Estimates from a network trained on simulations for real and hypothetical materials (not calculations)

Calculations on Ag₃PdRh₃O₈ (silver palladium rhodium oxide) (R3̄m) with ML-r2SCAN yield a valence-band hole effective mass of 3.13 m_e.

Calculations on Y₂OS₂ (P2₁/c) with ML-r2SCAN yield a valence-band hole effective mass of 1.08 m_e.

Calculations on Be₂CaCl₆ (beryllium calcium chloride) (P1̄) with ML-r2SCAN+U yield a valence-band hole effective mass of 4.8 m_e.

Calculations on AcMoO₄Br (C2/m) with ML-r2SCAN yield a valence-band hole effective mass of 1.31 m_e.

Calculations on LiH₁₁C₆N₂F (Cmc2₁) with ML-r2SCAN+rVV10 yield a valence-band hole effective mass of 5.7 m_e.

With ML-r2SCAN+rVV10, we obtain for Li₂AgF₃ (lithium silver fluoride) (P3̄m1) a valence-band hole effective mass of 4.5 m_e.

With ML-r2SCAN, we obtain for ZnBiF₅ (zinc bismuth fluoride) (Cc) a valence-band hole effective mass of 3.09 m_e.

With ML-r2SCAN+rVV10, we obtain for C12H20BPSi (P21) a valence-band hole effective mass of 8.3 m_e.

Calculations on Fr2IF (P4/nmm) with ML-r2SCAN+rVV10 yield a valence-band hole effective mass of 3.3 m_e.

Calculations on BaScAl₇Se₁₃ (barium scandium aluminum selenide) (P3̄1c) with ML-r2SCAN yield a valence-band hole effective mass of 2.18 m_e.

With ML-r2SCAN, we obtain for BaBi₆O₄(AsO₄)₄ (P1̄) a valence-band hole effective mass of 6.4 m_e.

Calculations on RbTl₃Br₄ (rubidium thallium bromide) (Cmmm) with ML-r2SCAN+rVV10 yield a valence-band hole effective mass of 0.50 m_e.

With ML-r2SCAN+rVV10, we obtain for YTaS₄ (yttrium tantalum sulfide) (C2/c) a valence-band hole effective mass of 1.01 m_e.

With ML-r2SCAN, we obtain for KNiPaS₃ (potassium nickel protactinium sulfide) (Cmcm) a valence-band hole effective mass of 3.21 m_e.

With ML-r2SCAN+U+rVV10, we obtain for CdMn3Br8 (C2/m) a valence-band hole effective mass of 2.44 m_e.

With ML-r2SCAN+rVV10, we obtain for CaCeAs2 (R-3m) a valence-band hole effective mass of 1.35 m_e.

Calculations on Ca₂GaAsSe₅ (Cmc2₁) with ML-r2SCAN+rVV10 yield a valence-band hole effective mass of 0.64 m_e.

Calculations on KCrPaO₆(WO₃) (P2₁/c) with ML-r2SCAN yield a valence-band hole effective mass of 6.3 m_e.

Calculations on AgSc₅Te₄Se₄ (P4̄2m) with ML-r2SCAN+rVV10 yield a valence-band hole effective mass of 0.53 m_e.

Calculations on LiCa₇H₂₁S₇Br₂₂ (P2₁/c) with ML-r2SCAN+rVV10 yield a valence-band hole effective mass of 8.5 m_e.

Calculations on ZrGeTe3Se (Cmc21) with ML-r2SCAN+rVV10 yield a valence-band hole effective mass of 0.47 m_e.

With ML-r2SCAN, we obtain for Sr2LiPaAg2S6 (C2/m) a valence-band hole effective mass of 1.15 m_e.

Calculations on C₆H₇NdO₂ (P2₁/m) with ML-r2SCAN+rVV10 yield a valence-band hole effective mass of 3.5 m_e.

With ML-r2SCAN, we obtain for Cs3Tl2Sn4 (Immm) a valence-band hole effective mass of 0.66 m_e.

Calculations on Ac₇H₁₀S₂O₆ (P2₁) with ML-r2SCAN+rVV10 yield a valence-band hole effective mass of 4.3 m_e.

With ML-r2SCAN, we obtain for Cs₃Sb₂(NO₃)₂F₇ (C2/m) a valence-band hole effective mass of 8.9 m_e.

With ML-r2SCAN+U, we obtain for Mn₂VO₃(PO₄) (Cm) a valence-band hole effective mass of 3.3 m_e.

Calculations on Rb₂IrAgH₆ (rubidium iridium silver hydride) (P3̄m1) with ML-r2SCAN yield a valence-band hole effective mass of 7.4 m_e.

With ML-r2SCAN+U, we obtain for MgCo₂SbO₆ (P1) a valence-band hole effective mass of 6.7 m_e.

With ML-r2SCAN+rVV10, we obtain for Ti₆H₉N₁₅O₄ (P1̄) a valence-band hole effective mass of 4.6 m_e.

Calculations on HgZn3Se4 (Pmn21) with ML-r2SCAN yield a valence-band hole effective mass of 0.74 m_e.

With ML-r2SCAN, we obtain for InCrN₂ (indium chromium nitride) (P1̄) a valence-band hole effective mass of 1.30 m_e.